Estimates from a network trained on simulations for real and hypothetical materials:

At the ML-DFT-r2SCAN level, the Ga–Sc exchange defect in Ga5 Ni1 O9 Sc7 in Amm2 (charge: 0) shows an energy cost of swapping two nearby atoms of 3.12 eV.
At the ML-DFT-HSE06 level, Ba1 Ga2 Te4 in Cccm shows a predicted energy gap of 1.17 eV.
At the ML-r2SCAN with HSE06 band edges level, La2Ni3 in contact with α-Ga2O3(0001) (remark: this method failed a lab check) shows an electron barrier height of 0.05 eV.
According to ML-r2SCAN+rVV10 with HSE06 band edges, Pnma InSbS3(001) on I-42d AgInSe2(101) has a valence band step from AgInSe2 to InSbS3 of -0.87 eV.
According to ML-r2SCAN+rVV10, P42/nmc HfO2(101) on Fm-3m CsF(100), fit 2 (remark: this method failed a lab check) has a W_sep of 0.53 J/m^2.
According to ML-HSE06 + spin-orbit coupling, the Al0.25Ga0.75N–In0.25Al0.75N heterointerface (substrate: AlN(0001)) (remark: this method failed a lab check) has a valence band step from In0.25Al0.75N to Al0.25Ga0.75N of -0.07 eV.
At the ML-r2SCAN+U+rVV10 level, Ca1 F6 Th1 in P321 shows a predicted energy gap of 7.06 eV.
At the ML-r2SCAN+rVV10 level, Ba1 Cd1 Cu2 P16 in P2_1/c shows a bulk elastic modulus of 49.3 GPa.
According to ML-DFT-r2SCAN, Cu1 Hf2 Sb1 Sn4 Te1 in Cmmm has a predicted energy gap of 0.00 eV.
At the ML-DFT-r2SCAN level, the (01-15) facet of Al3 Ca2 Ge1 in R-3m shows a surface energy per unit area of 0.86 J/m^2.
According to ML-DFT-r2SCAN, Ge2RePd3 in Pmma has a bulk elastic modulus of 183 GPa.
According to ML-r2SCAN+rVV10, Cd2 Hg2 Mg1 Te5 in Cm has a ΔH_f of -0.47 eV/atom.
At the ML-r2SCAN+rVV10 level, bilayer VPS3 (remark: this method failed a lab check) shows a work of separation W_sep of 0.264 J/m^2.
According to ML-DFT-r2SCAN, the (3 0 1) facet of Ag6 Co3 In2 Sc3 in P4_2/mnm has a vacuum work function of 4.06 eV.
According to ML-r2SCAN+rVV10 with HSE06 band edges, the Pt3Sn(111)–1L-ZrS2 interface (remark: this method failed a lab check) has an electron barrier height of 0.47 eV.
According to ML-r2SCAN+rVV10, a-Al0.43Ti0.43Ga0.14O1.715 (remark: a learned potential made the glass) has an energy of formation of -3.10 eV/atom.
At the ML-r2SCAN+rVV10 with HSE06 band edges level, Te incorporated on the S sublattice (TeS) in Ge1 S2 in Fdd2 (at the allowed chemical potentials that minimize its formation energy) (remark: further charges may be stable) shows an E_form (E_F at midgap) of 0.37 eV.
At the ML-DFT-r2SCAN level, a dilute La dopant in In in I4/mmm shows an E_sol relative to the pure solute element of -1.88 eV.
At the ML-r2SCAN with hybrid band edges level, the a-Si0.8Ta0.2Te1.28N0.55–gallium nitride interface (remark: a learned potential made the glass; this method failed a lab check) shows a conduction band discontinuity (Si0.8Ta0.2Te1.28N0.55 minus GaN) of 1.10 eV.
At the ML-DFT-r2SCAN level, Hf1 Pt5 Y4 in P4/mmm shows an elastic shear modulus of 39.1 GPa.
At the ML-DFT-r2SCAN level, Bi1 Nb2 O4 S4 Y1 in C2 (remark: without LO-TO splitting) shows a maximum zone-center phonon frequency (no LO-TO splitting) of 721 cm⁻¹.
At the ML-DFT-r2SCAN level, GdLu3Te6 in P21/m (at 300 K) shows a phonon thermal conductivity of the isotopically pure crystal of 1.50 W/(m·K).
According to ML-DFT-r2SCAN, the (02-21) facet of Al1 Hf1 Nb1 O9 Sr3 in P3c1 has a surface energy per unit area of 1.41 J/m^2.
At the ML-DFT-r2SCAN level, the (1 0 0) facet of Sc2 Si1 Ti1 in Pmma shows a surface energy per unit area of 1.42 J/m^2.
According to ML-DFT-r2SCAN, Ba1 Bi1 Hg2 in Fm-3m has a predicted energy gap of 0.00 eV.
According to ML-DFT-r2SCAN, Al2 C6 Ho3 Y3 in Pm has a bulk elastic modulus of 104 GPa.
According to ML-DFT-PBEsol, the (0 1 0) facet of Al1 Si2 Sr6 in Immm has a surface energy per unit area of 0.55 J/m^2.
According to ML-r2SCAN+rVV10, a-La0.52Hf0.4Pb0.08O1.66 (remark: a learned potential made the glass) has a modulus of elasticity of 92 GPa.
At the ML-r2SCAN+rVV10 with HSE06 band edges level, Im-3m K(111) on Fm-3m SrO(100) (remark: this method failed a lab check) shows an electron barrier height of 1.18 eV.
At the ML-DFT-r2SCAN level, a crystalline aluminum nitride electrode on a-ZrO2, with 7 O/nm² at the interface (remark: a learned potential made the glass) shows an unrelaxed W_ad of 4.36 J/m^2.
According to ML-r2SCAN+rVV10, a-Al0.79Si0.14Na0.07O1.5 (remark: a learned potential made the glass) has a density of 2.95 g cm⁻³.
At the ML-DFT-r2SCAN level, a-B42Fe25H33 (density 2.744 g/cm³) (remark: a learned potential made the glass) shows a low-frequency dielectric constant of 14.4.